{"compound": "AlGaN2(0001)/ScB2 interface", "method": "ML-r2SCAN meta-GGA", "energy per unit interface area [J/m^2]": -0.61}
{"compound": "β-In0.25Ga1.75O3/β-AlGaO3 on β-Al1.25In0.25Ga0.5O3(−201)", "method": "an ML model of a dielectric-dependent hybrid+SOC", "remark": "this method failed a lab check", "valence band step from the second layer to the first layer [eV]": 0.37}
{"compound": "scandium niobium oxide glass (Nb/(Sc+Nb) = 0.37)", "method": "ML-r2SCAN+rVV10", "remark": "a learned potential made the glass", "ρ [g/cm³]": 4.32}
{"compound": "Al3O2Sc9", "space_group": "P-3m1, no. 164", "system": "(02-21) slab", "method": "ML-r2SCAN+rVV10", "E_vac − EF [eV]": 3.55}